Calculated results with some random noise added

Task: estimate the approximate hybrid DFT (HSE06) result for a titanium substitutional on hafnium adjacent to a gallium substitutional on hafnium in HZO (HfZrO4) in Pc, no. 7 (an ordered alloy) (remark: some electrons of Ga_Hf–Ti_Hf(-4) may be the host's own; the host may rearrange around Ga_Hf–Ti_Hf(-4)).
Answer: ε(3−/4−) − E_v 5.25 eV